Properties predicted by machine learning for real and hypothetical materials (not first-principles results).

Within ML-r2SCAN+rVV10, the Ta2O5(110) [C2/c]/Hf2N2S(0001) [P-3m1] interface (remark: this method failed a lab check) is found to have a work of interfacial separation of 1.4 J/m^2.

Within ML-r2SCAN+rVV10, P42/mnm SnO2(100) on P63/mmc InGaO3(10-12) (remark: this method failed a lab check) is found to have a work of interfacial separation of 2.2 J/m^2.